Estimated by a model fitted to DFT

Calculations on the As_Hf-Si_Hf complex in monoclinic HfO2 with surrogate HSE06 yield an equilibrium binding energy at mid-gap of 0.71 eV.

With ML-estimated HSE06, we obtain for substitutional S on the O sublattice beside an Al atom occupying a Sn site in rutile SnO2 a binding energy for Al_Sn(-1) + S_O(+2) → Al_Sn–S_O(+1) of 1.59 eV.

Calculations on a nearest-neighbor pair of a C_i interstitial and a Ca atom occupying a Sc site in cubic Sc2O3 (Ia-3) with surrogate HSE06 yield a binding energy (positive if they attract) (Ca_Sc(-1) + C_i(+1) → Ca_Sc–C_i(0)) of 0.56 eV.

With ML-estimated HSE06, we obtain for Cd at a site normally held by In with Ti on the In sublattice as its nearest neighbour in cubic In2O3 a binding energy (positive if they attract) (Fermi level at the conduction band's bottom) of 0.55 eV.

With ML-estimated HSE06, we obtain for a nearest-neighbor pair of substitutional Pd on the Si sublattice and a P_Si substitution in 3C-SiC a binding energy (Fermi level at mid-gap) of 0.53 eV.

Calculations on the H_i defect paired with the Re-on-Zn substitution at nearest-neighbour distance in zinc-blende ZnTe with surrogate HSE06 yield an equilibrium binding energy at the valence band's top of -0.12 eV.

Calculations on a nearest-neighbor pair of indium in place of one zirconium atom and fluorine on the oxygen site in baddeleyite (ZrO2) with ML-predicted HSE06 yield a binding energy (positive if they attract) (Fermi level at the host's own trapped hole's level) of -0.01 eV.

Calculations on the Be_Ga-Hf_Ga complex in InGaZnO4 (P2/m) (an ordered alloy) with ML-estimated HSE06 yield a stabilization energy of the pair in Be_Ga(0) + Hf_Ga(+1) → Be_Ga–Hf_Ga(+1) of 0.2 eV.

Calculations on a complex of B in place of one In atom and Si on the P site in cubic InP (F-43m) with surrogate HSE06 yield a pair binding energy at total charge +2 of 0.44 eV.

With surrogate HSE06, we obtain for a nearest-neighbor pair of S at an O site and substitutional Ba on the Zn sublattice in wurtzite ZnO a binding energy with the Fermi level at mid-gap of -0.15 eV.

With ML-estimated HSE06, we obtain for Si on the Ga sublattice immediately neighbouring P substituting for O in β-Ga2O3 a binding energy (attraction positive) for P_O(+5) + Si_Ga(+1) + h⁺ → P_O–Si_Ga(+7) of -1.5 eV.

With estimated HSE06, we obtain for N on As's site next to Sr on B's site in cubic BAs a binding energy (positive if they attract) (N_As(0) + Sr_B(+1) → N_As–Sr_B(+1)) of 1.73 eV.

With ML-HSE06, we obtain for a Mg_Mo substitution paired with a Na_Mo substitution in bulk 2H-MoS2 a binding energy of the -2 complex of 1.17 eV.

With ML-estimated HSE06, we obtain for the nearest-neighbour pair of Hf at a site normally held by Al and Re at a site normally held by Al in wurtzite AlN a stabilization energy of the pair in Hf_Al(-1) + Re_Al(-1) → Hf_Al–Re_Al(-2) of 1.16 eV.

Calculations on Mg at a Si site beside Ag in place of one Si atom in beta-Si3N4 with estimated HSE06 yield a binding energy of the -1 complex of 0.77 eV.

With estimated HSE06, we obtain for a vacancy left by a missing Si atom as a nearest neighbour of one Al atom in place of a host Si atom in diamond cubic Si (Fd-3m) a binding energy (positive if they attract) (Al_Si(-1) + v_Si(-1) → Al_Si–v_Si(-2)) of 0.83 eV.

With estimated HSE06, we obtain for the Ba_Hf-Ge_Hf pair in HfZrO4 (Pc) (an ordered alloy) a defect-pair binding energy for Ba_Hf(+1) + Ge_Hf(0) → Ba_Hf–Ge_Hf(+1) of 1.26 eV.

Calculations on a complex of boron in place of one aluminum atom and sulfur replacing an arsenic atom in zinc-blende AlAs (F-43m) with ML-predicted HSE06 yield a binding energy (positive if they attract) (between neutral defects) of -0.07 eV.

With ML-HSE06, we obtain for the nearest-neighbour pair of the Sn-on-Si substitution and Cu on the Si sublattice in alpha-quartz SiO2 (P3221) a pair binding energy (Cu_Si(-3) + Sn_Si(0) → Cu_Si–Sn_Si(-3)) of 0.35 eV.

Calculations on a complex of C in place of one S atom and Cd in place of one W atom in 2H-WS2 (P63/mmc) with ML-predicted HSE06 yield an energy released by the reaction C_S(0) + Cd_W(0) → C_S–Cd_W(0) of 1.01 eV.

Calculations on substitutional bromine on the nitrogen sublattice paired with titanium substituting for boron in cubic BN with ML-predicted HSE06 yield a stabilization energy of the pair in Br_N(0) + Ti_B(0) → Br_N–Ti_B(0) of 2.03 eV.

Calculations on the 1NN complex of Fe at an interstitial site with one Sn atom in place of a host Hf atom in hafnon (HfSiO4) with ML-HSE06 yield a binding energy with pair and constituents neutral of 0.58 eV.

With ML-HSE06, we obtain for Si at a site normally held by Ga and substitutional Ti on the Ga site side by side in wurtzite GaN an energy released by the reaction Si_Ga(+1) + Ti_Ga(+1) → Si_Ga–Ti_Ga(+2) of -0.43 eV.

Calculations on Mg on Ga's site next to interstitial Ni in zinc-blende GaAs with surrogate HSE06 yield a stabilization energy of the pair in Mg_Ga(-1) + Ni_i(+1) → Mg_Ga–Ni_i(0) of 0.52 eV.